Approximate values: calculated results with some random noise added.

Entry for As for Si in the film (site 11, with 8 Ti and 1 Si as neighbours) at a contact of amorphous Ti0.50Si0.50 on Si, sample 14: approximate HSE06 + SOC energy of segregation from the bulk = -0.8 eV.
With exchange and correlation described by approximate HSE06 (VASP, unrelaxed, spin orbit: False), the energy of segregation from the bulk for a-Ti<sub>0.50</sub>(Si,Ge)0.50/Si<sub>0.5</sub>Ge<sub>0.5</sub> (contact sample 6, dopant: Sb on Ge, plane 4, site 3, NN: 1 Ge, 3 Si) is -0.46 eV.
The predicted energy of segregation from the bulk for the aluminum impurity occupying silicon site 1 in plane 4, surrounded by 4 Si, at an amorphous Ti<sub>0.50</sub>Si<sub>0.50</sub> contact on silicon (sample 11), using approximate r²SCAN (VASP, relaxed), is about -0.66 eV.
In approximate HSE06 (VASP, unrelaxed), the energy of segregation from the bulk associated with Sn_i in the a-Ti<sub>0.50</sub>Si<sub>0.50</sub> layer of a contact to Si (site 1, coordination 1 Ti + 8 Si, sample 1) is about 2.70 eV.
In the approximate r²SCAN (VASP, unrelaxed) description of As for Si in plane 1 (site 1, with 2 Ge and 2 Si as neighbours) at a contact of amorphous Ti0.33(Si,Ge)0.67 on Si0.5Ge0.5, sample 2, the energy of segregation from the bulk is about -1.00 eV.
